Estimates from a network trained on simulations for materials that may not exist (not simulated directly):

ML-r2SCAN run on triclinic Tb₂ZnGe₄O₁₂(111) surface (#2), from the bulk band edges (remark: 4f levels left out) finished: ionisation energy = 7.6 eV
ML-r2SCAN run on GaSb(001)–LaPt₂ interface finished: γ_int = 0.1 J/m^2
ML-r2SCAN run on monoclinic Ca₂Mn₂Ge₂N(111) surface (#12) finished: workfunction = 3.5 eV
ML-r2SCAN run on Y4ZrRh6Ge6 (I4/mmm) finished: intrinsic resistivity at 300 K = 47 μΩ·cm
ML-DD-r²SCANH with spin-orbit coupling run on trigonal Ca₂ZnTeO₆ (#164) finished: predicted band-gap energy = 5.4 eV
ML-r²SCAN+rVV10 run on hexagonal K₂TiSi₃O₉ (#176) finished: electron effective mass = 6 mₑ
ML-HSE06, on the structure from r²SCAN+rVV10 run on monoclinic TiO(SO₃) (#14) finished: electronic contribution to the relative permittivity at the HSE06 level = 3.9
ML-HSE06 with spin–orbit coupling run on In₀.₈₁₂₅Ga₀.₁₈₇₅As₀.₇₅P₀.₂₅/AlGaP (Al content 25%) on a (001) GaAs substrate (remark: this method failed a lab check) finished: CBM of Al₀.₂₅Ga₀.₇₅P relative to In₀.₈₁₂₅Ga₀.₁₈₇₅As₀.₇₅P₀.₂₅ = 0.4 eV